Machine-learning estimates for real and hypothetical materials.

| Compound | Symmetry | Functional | Bulk modulus [GPa] |
|---|---|---|---|
| orthorhombic Cu$_{2}$Ge$_{4}$Ir$_{2}$Y$_{3}$ | Immm | ML-r2SCAN | 126 |
| Co2Pt6Cu | Fmmm | ML-r2SCAN | 237 |
| tetragonal Hf$_{2}$OsTl | P4/mmm | ML-r2SCAN | 138 |
| monoclinic Bi$_{3}$BrS$_{4}$ | C2/m | ML-r2SCAN | 24.9 |
| tetragonal InNi$_{4}$Pd$_{8}$Sc$_{3}$ | I4/mmm | ML-r2SCAN | 158 |
| monoclinic As$_{4}$CdCu | Pc | ML-r2SCAN | 58 |
| rhombohedral Co$_{4}$Fe$_{3}$Si | R$\bar{3}$m | ML-r2SCAN | 214 |
| trigonal BeC$_{2}$MgSi | P3m1 | ML-r2SCAN | 174 |